Approximate values from a learned model for known or invented materials

ML-HSE06 + spin-orbit coupling run on In0.3125Ga0.6875As/In0.25Al0.6875Ga0.0625As, (001) orientation, at the in-plane lattice constant of GaSb (remark: this method failed a lab check) finished: valence band lineup (In0.3125Ga0.6875As measured from In0.25Al0.6875Ga0.0625As) = 0.3 eV
ML-HSE06 + spin-orbit coupling run on GaP0.6875Sb0.3125/In0.4375Ga0.5625P, (001) orientation, at the in-plane lattice constant of Al0.375Ga0.625As (remark: this method failed a lab check) finished: valence band lineup (GaP0.6875Sb0.3125 measured from In0.4375Ga0.5625P) = 0.6 eV